Machine-learning estimates, not calculations

surrogate r2SCAN+rVV10 predicts that Ti(0001)/Li2O(110) (antifluorite structure) (remark: this method failed a lab check: a work of adhesion's change between two substrates) has a work of separation of 2.2 J/m².

surrogate r2SCAN+rVV10 gives WSi2(001) (I4/mmm) on a Hf(10-11) (P6_3/mmc) substrate a work of separation of 4.41 J/m².

surrogate r2SCAN+rVV10 predicts that P-3m1 AgScSe2(10-12) on Pmc21 ScAlN2(010) [wurtzite (10-10)] has a work of separation of 1.34 J/m².

surrogate r2SCAN+rVV10 gives P63/mmc Pt2B(10-10) on P-421c Pd4S(100) a work of separation of 3.56 J/m².

surrogate r2SCAN+rVV10 predicts that ThN(100) (Fm-3m) on a Ru2Si(010) (Pnma) substrate has a work of separation of 2.95 J/m².

surrogate r2SCAN+rVV10 gives Ni3P(101) (I-4) on a Mo(110) (Im-3m) substrate a work of separation of 4.46 J/m².

surrogate r2SCAN+rVV10 predicts that Nb3Ge(100) (Pm-3n) on a Ti3O(10-11) (P-31c) substrate has a work of separation of 4.2 J/m².

surrogate r2SCAN+rVV10 gives Ge2ON2(100) (Cmc2_1) on a GdAlO3(100) (Pnma) substrate a work of separation of 3.07 J/m².

surrogate r2SCAN+rVV10 gives Co2Al9(001) (P2_1/c) on a CuI(110) (F-43m) substrate (remark: this method failed a lab check: work of separation) a work of separation of 1 J/m².

surrogate r2SCAN+rVV10 gives Nb2GaC(0001) (P6_3/mmc) on a LiGa(111) (Fd-3m) substrate a work of separation of 2.28 J/m².

surrogate r2SCAN+rVV10 gives Fm-3m Ac(100) on P63/mmc Cr2AlC(0001) a work of separation of 2.7 J/m².

surrogate r2SCAN+rVV10 predicts that TaN(100) (Fm-3m) on an Y3TaO7(110) (C222_1) substrate (remark: this method failed a lab check: work of separation) has a work of separation of 2.02 J/m².

surrogate r2SCAN+rVV10 gives Cr5B3(101) (I4/mcm) on a PtGe(001) (Pnma) substrate a work of separation of 3.72 J/m².

surrogate r2SCAN+rVV10 predicts that ZrH2(112) (I4/mmm) on a BaNiO3(11-20) (P6_3/mmc) substrate (remark: this method failed a lab check: work of separation) has a work of separation of 2.65 J/m².

surrogate r2SCAN+rVV10 predicts that Hf2Te(100) (C2/m) on a Mo5Si3(100) (I4/mcm) substrate has a work of separation of 2.77 J/m².

surrogate r2SCAN+rVV10 gives Ag(100) (Fm-3m) on a SiSe2(110) (Ibam) substrate (remark: this method failed a lab check: work of separation) a work of separation of 0.43 J/m².

surrogate r2SCAN+rVV10 gives NiGe(011) (Pnma) on an IrSi(011) (Pnma) substrate a work of separation of 3.43 J/m².

surrogate r2SCAN+rVV10 predicts that WN(10-10) (P-6m2) on a CdTe(100) (F-43m) substrate (remark: this method failed a lab check: work of separation) has a work of separation of 0.42 J/m².

surrogate r2SCAN+rVV10 predicts that Na(110) on SrSnO3(001) (orthorhombic perovskite structure) (remark: this method failed a lab check: a work of adhesion's change between two substrates) has a work of separation of 1.7 J/m².

surrogate r2SCAN+rVV10 gives Ti5Se4(110) (I4/m) on a NbTe2(10-1) (C2/m) substrate a work of separation of 0.43 J/m².

surrogate r2SCAN+rVV10 gives LuPd(110) (Pm-3m) on a Ga(100) (Cmce) substrate a work of separation of 2.26 J/m².

surrogate r2SCAN+rVV10 predicts that LiPb(10-11) (R-3m) on a BN(100) (F-43m) substrate (remark: this method failed a lab check: work of separation) has a work of separation of 2.61 J/m².

surrogate r2SCAN+rVV10 predicts that MgAu(110) (Pm-3m) on an IrO2(110) (P4_2/mnm) substrate has a work of separation of 2.85 J/m².

surrogate r2SCAN+rVV10 gives MoP(10-11) (P-6m2) on a Cu(100) (Fm-3m) substrate a work of separation of 3.3 J/m².

surrogate r2SCAN+rVV10 predicts that HfGe2(021) (Cmcm) on a SrTiO3(110) (Pm-3m) substrate (remark: this method failed a lab check: work of separation) has a work of separation of 1.18 J/m².

surrogate r2SCAN+rVV10 gives Co2MnGe(100) (Fm-3m) on a Pt3Si(110) (C2/m) substrate a work of separation of 4.16 J/m².

surrogate r2SCAN+rVV10 gives InGaO3(0001) (P6_3/mmc) on a ScAlN2(100) (Pmc2_1) [wurtzite (11-20)] substrate a work of separation of 2.85 J/m².

surrogate r2SCAN+rVV10 gives InN(10-10) (P6_3mc) on a SrHfO3(010) (Pnma) substrate a work of separation of 1.67 J/m².

surrogate r2SCAN+rVV10 predicts that ZrB12(100) (Fm-3m) on a Ga2O3(01-12) (R-3c) substrate (remark: this method failed a lab check: work of separation) has a work of separation of 2.93 J/m².

surrogate r2SCAN+rVV10 predicts that Ti5Si3(0001) (P6_3/mcm) on a BaSnF6(11-20) (R-3) substrate (remark: this method failed a lab check: work of separation) has a work of separation of 1.95 J/m².

surrogate r2SCAN+rVV10 predicts that Rh(100) (Fm-3m) on a NiMnSb(111) (F-43m) substrate has a work of separation of 4.56 J/m².

surrogate r2SCAN+rVV10 predicts that Fe(110) on LiTaO3(11−20) (lithium niobate structure) (remark: this method failed a lab check: a work of adhesion's change between two substrates) has a work of separation of 1.76 J/m².